{"formula": "Ga3Se2", "sg": "Fdd2", "xc": "ML-HSE06", "estimated VBM–CBM gap [eV]": 0.00}
{"formula": "tetragonal Mg₂AsBP₄", "sg": "I4̄, No. 82", "xc": "ML-G0W0 with spin-orbit coupling", "estimated VBM–CBM gap [eV]": 1.92}
{"formula": "KPO2Br2", "sg": "Pnma", "xc": "ML-HSE06", "estimated VBM–CBM gap [eV]": 5.53}
{"formula": "orthorhombic ZnHCl", "sg": "Cmc2₁, No. 36", "xc": "ML-HSE06+D3", "estimated VBM–CBM gap [eV]": 5.13}
{"formula": "monoclinic Ca₂ZnSiSeAu₃", "sg": "Cm, No. 8", "xc": "ML-GW (G0W0@r2SCAN)", "estimated VBM–CBM gap [eV]": 0.49}
{"formula": "hexagonal CaMg₃Cd₃S₂O₁₁", "sg": "P6₃/mmc, No. 194", "xc": "ML-HSE06", "estimated VBM–CBM gap [eV]": 3.37}
{"formula": "orthorhombic GaY₈Te₆", "sg": "Pmmn, No. 59", "xc": "ML-HSE06", "estimated VBM–CBM gap [eV]": 0.00}
{"formula": "Mn7Zn16PbF48", "sg": "Pnma", "xc": "ML-HSE06", "estimated VBM–CBM gap [eV]": 4.39}
{"formula": "tetragonal Ca₃SiP₂S₅", "sg": "I4mm, No. 107", "xc": "ML-HSE06", "estimated VBM–CBM gap [eV]": 1.87}
{"formula": "RbCu2ICl2", "sg": "P21/m", "xc": "ML-HSE06", "estimated VBM–CBM gap [eV]": 3.52}
{"formula": "Co2PaO3(PO4)", "sg": "Cm", "xc": "ML-HSE06", "estimated VBM–CBM gap [eV]": 3.91}
{"formula": "Na2Zn3Au2O6", "sg": "P63/m", "xc": "ML-G0W0 with spin-orbit coupling", "estimated VBM–CBM gap [eV]": 2.53}
{"formula": "triclinic CuC₃N₇H₄", "sg": "P1̄, No. 2", "xc": "ML-HSE06", "estimated VBM–CBM gap [eV]": 2.91}
{"formula": "tetragonal Li₅Ni₂O₂F₅", "sg": "I4/mmm, No. 139", "xc": "ML-HSE06", "estimated VBM–CBM gap [eV]": 4.59}
{"formula": "tetragonal Mg₂Pb₄Se₃S₃", "sg": "P4₁, No. 76", "xc": "ML-HSE06", "estimated VBM–CBM gap [eV]": 1.48}
{"formula": "rhombohedral LuB₃S₆", "sg": "R3, No. 146", "xc": "ML-HSE06", "estimated VBM–CBM gap [eV]": 2.74}
{"formula": "rhombohedral Rb₄AcY₂BiS₄O₄", "sg": "R3̄m, No. 166", "xc": "ML-HSE06", "estimated VBM–CBM gap [eV]": 3.31}
{"formula": "cubic InGa₃Sb₄", "sg": "P4̄3m, No. 215", "xc": "ML-HSEsol", "estimated VBM–CBM gap [eV]": 0.54}
{"formula": "tetragonal Na₄NpO₅", "sg": "I4/m, No. 87", "xc": "ML-HSE06", "estimated VBM–CBM gap [eV]": 4.01}
{"formula": "AlPaO4", "sg": "I41/amd", "xc": "ML-HSE06", "estimated VBM–CBM gap [eV]": 4.43}
{"formula": "monoclinic KSc₃Ta₂W₂O₁₆", "sg": "P2/c, No. 13", "xc": "ML-HSE06", "estimated VBM–CBM gap [eV]": 4.89}
{"formula": "monoclinic AsP₃", "sg": "Cm, No. 8", "xc": "ML-HSE06", "estimated VBM–CBM gap [eV]": 0.40}
{"formula": "triclinic C₄H₂₀MgBr₄O₁₈V₆", "sg": "P1̄, No. 2", "xc": "ML-HSE06", "estimated VBM–CBM gap [eV]": 2.88}
{"formula": "rhombohedral Cs₃AcAs₂O₆", "sg": "R3̄m, No. 166", "xc": "ML-HSE06", "estimated VBM–CBM gap [eV]": 4.78}